Estimates for ideal, clean interfaces

ML-estimated r2SCAN+rVV10 predicts that the orthorhombic HfSi(001)/orthorhombic DyCl3(021) interface (remark: this method failed a lab check: work of separation) has a work of interfacial separation of 0.74 J/m2.
ML-estimated r2SCAN+rVV10 gives the trigonal Zr5Te6(10-11)/tetragonal CuGaTe2(110) interface (remark: this method failed a lab check: work of separation) a work of interfacial separation of 0.71 J/m2.
ML-estimated r2SCAN+rVV10 predicts that P-4m2 CdZnTe2(001) [zincblende (100)] on Fm-3m CaTe(100) has a work of interfacial separation of 0.61 J/m2.
ML-estimated r2SCAN+rVV10 predicts that the monoclinic V2O5(001)/cubic Li2Se(111) interface has a work of interfacial separation of 0.57 J/m2.
ML-estimated r2SCAN+rVV10 gives the cubic YPt2(111)/monoclinic MoTe2(001) interface a work of interfacial separation of 1.58 J/m2.
ML-estimated r2SCAN+rVV10 gives P213 RhSi(110) on I4/mmm Gd2BiO2(001) a work of interfacial separation of 2.53 J/m2.
ML-estimated r2SCAN+rVV10 gives the tetragonal Hf3Si2(110)/hexagonal Tm(10-11) interface a work of interfacial separation of 3.32 J/m2.
ML-estimated r2SCAN+rVV10 predicts that a Ti(0001) coating on C-terminated W2C(110) (remark: this method has passed no lab check, and failed one on pairs that react) has a work of separation (WoS) of 5.37 J/m2.
ML-estimated r2SCAN+rVV10 predicts that P63/mmc NbSe2(0001) on C2/m BaBiO3(001) (remark: this method failed a lab check: work of separation) has a work of interfacial separation of 0.45 J/m2.
ML-estimated r2SCAN+rVV10 predicts that P6/mmm YCo5(0001) on Fm-3m Au(100) has a work of interfacial separation of 3.29 J/m2.
ML-estimated r2SCAN+rVV10 gives a W(110) coating on corundum-type Ga2O3(11−20) (remark: this method failed a lab check: a work of adhesion's change between two substrates) a work of separation (WoS) of 2.59 J/m2.
ML-estimated r2SCAN+rVV10 predicts that the cubic OsSi(100)/trigonal CaIr2P2(10-10) interface has a work of interfacial separation of 2.83 J/m2.
ML-estimated r2SCAN+rVV10 predicts that the tetragonal Ta2Ni(110)/cubic PbS(111) interface (remark: this method failed a lab check: work of separation) has a work of interfacial separation of 3.05 J/m2.
ML-estimated r2SCAN+rVV10 predicts that the cubic ZrMo2(110)/hexagonal NiSb(10-10) interface has a work of interfacial separation of 3.61 J/m2.
ML-estimated r2SCAN+rVV10 predicts that the monoclinic GdNbO4(110)/orthorhombic FeAs2(001) interface has a work of interfacial separation of 1.16 J/m2.
ML-estimated r2SCAN+rVV10 predicts that P-3m1 HfTe2(0001) on P4mm PbTiO3(100) (remark: this method failed a lab check: work of separation) has a work of interfacial separation of 0.37 J/m2.
ML-estimated r2SCAN+rVV10 predicts that an Au(001) coating on YVO4(110) (remark: this method failed a lab check: a work of adhesion's change between two substrates) has a work of separation (WoS) of 0.57 J/m2.
ML-estimated r2SCAN+rVV10 gives the orthorhombic NiGe(101)/orthorhombic Rb2Se3(110) interface (remark: this method failed a lab check: work of separation) a work of interfacial separation of 0.95 J/m2.
ML-estimated r2SCAN+rVV10 gives the cubic SrTl(110)/cubic CdS(110) interface (remark: this method failed a lab check: work of separation) a work of interfacial separation of 1.41 J/m2.
ML-estimated r2SCAN+rVV10 predicts that the cubic Li(100)/rhombohedral NaHoS2(0001) interface (remark: this method failed a lab check: work of separation) has a work of interfacial separation of 1.05 J/m2.
ML-estimated r2SCAN+rVV10 gives the monoclinic CuAl(10-1)/orthorhombic CrB(010) interface a work of interfacial separation of 4.09 J/m2.
ML-estimated r2SCAN+rVV10 predicts that the tetragonal Nb5Si3(101)/hexagonal LiNbO2(0001) interface (remark: this method failed a lab check: work of separation) has a work of interfacial separation of 1.33 J/m2.
ML-estimated r2SCAN+rVV10 predicts that the cubic YRh2(110)/cubic Cs(110) interface has a work of interfacial separation of 1.03 J/m2.
ML-estimated r2SCAN+rVV10 gives the trigonal Sc2C(0001)/trigonal Ti2O(01-11) interface a work of interfacial separation of 2.45 J/m2.